Estimated by a model fitted to DFT

1. α-Al2O3 (R-3c), nearest-neighbor pair of a Fe_Al substitution and a Fe_Al substitution: surrogate HSE06 binding energy (positive if they attract) (between neutral defects) 0.29 eV
2. HfO2 (Pca21), Al on Hf's site next to Cd on Hf's site: ML-HSE06 pair binding energy (Al_Hf(0) + Cd_Hf(0) → Al_Hf–Cd_Hf(0)) 1.16 eV
3. β-Ga2O3 (C2/m), P_O-V_O pair: estimated HSE06 binding energy of the neutral pair 0.63 eV
4. 4H-SiC, complex of P substituting for C and a single Cl atom replacing Si at nearest-neighbour separation: surrogate HSE06 pair binding energy for a Fermi level at mid-gap 0.51 eV
5. wurtzite GaN, Be_Ga-Y_Ga complex: ML-HSE06 complex binding energy with E_F at mid-gap 0.2 eV
6. Si-I, Ag on Si's site next to Co on Si's site: estimated HSE06 equilibrium binding energy at the conduction band's bottom 1.08 eV
7. zinc-blende GaAs, O occupying one As site paired with Y on the Ga sublattice at nearest-neighbour distance: estimated HSE06 equilibrium binding energy at the conduction band's bottom 1.14 eV
8. monoclinic ZrO2, complex of Na on the Zr sublattice and one Ca atom in place of a host Zr atom at nearest-neighbour separation: ML-estimated HSE06 complex binding energy with E_F at the conduction band's bottom -0.97 eV